Estimates from a network trained on simulations (not first-principles results).

## N$_{2}$O$_{3}$Ti$_{3}$ in Cm, T/K = 300
ML-r²SCAN results
LTC along the c-axis: 9.3 W/m·K

## GeO$_{8}$Ta$_{2}$Zn$_{2}$ in C2/c
ML-r2SCAN+U results
electron density-of-states effective mass: 6.1 m_e

## Au$_{3}$Ir$_{9}$Mg$_{2}$Sc$_{4}$Si$_{12}$ in Cmm2
ML-r²SCAN results
Debye temperature (Θ$_{D}$): 378 K

## F$_{6}$Li$_{2}$Ti in Pbam
ML-HSE06 results
normal-incidence reflectivity from ε$_{∞}$: 0.0400

## Ni2Cu2Au in C2/m
ML-r²SCAN results
Im ε$_{inter}$ at ħω = 0.5 eV: 70

## As$_{2}$B$_{3}$Mg$_{3}$N$_{2}$P in C222$_{1}$
ML-r2SCAN + spin-orbit coupling results
r2SCAN+SOC band gap: 1.22 eV

## Sc5S5Br3Cl2 in P42/m, at 300 K
ML-r2SCAN+rVV10 results
thermal-conductivity-weighted median phonon group velocity: 2.29 km s⁻¹

## Ga2MnAl3 in R-3m
ML-r²SCAN results
ρ$_{0λ}$ product: 19.4 ×10⁻¹⁶ Ω m²

## CaAl2HfO6 in Pnnm
ML-r²SCAN results
F$_{vib}$(50 K): 77.3 meV per atom

## Mg$_{4}$N$_{4}$Zr in P$\bar{1}$, cobalt on the zirconium site, growth conditions most conducive to defect formation
ML-r2SCAN with HSE06 band edges results
remark: further charges may be stable
formation energy (charge -1, Fermi level at VBM): 3.71 eV

## MnO$_{4}$Pd in Imma
ML-r2SCAN+U results
F$_{vib}$(298 K): 62 meV per atom

## In$_{4}$RhSrTi$_{2}$ in R$\bar{3}$m
ML-r²SCAN results
total DOS at the Fermi energy calculated with SOC: 0.493 per eV per atom

## AsBiK$_{2}$Mg$_{2}$ in P4mm
ML-r2SCAN+rVV10 shifted to the HSE06 gap results
direct optical absorption coefficient α at λ = 589 nm: 5.1 per μm

## MnO$_{6}$Pb$_{2}$Te in Fm$\bar{3}$m, (111) surface
ML-r²SCAN results
energy of filled surface states above the top of the valence band: 0.199 eV

## Mg2IrCu in I4/mmm
ML-r²SCAN results
reflectance at 550 nm: 61.7 %

## CsRbCrO4 in P21/m
ML-r²SCAN results
energy spacing of the two uppermost valence bands: 0.002 eV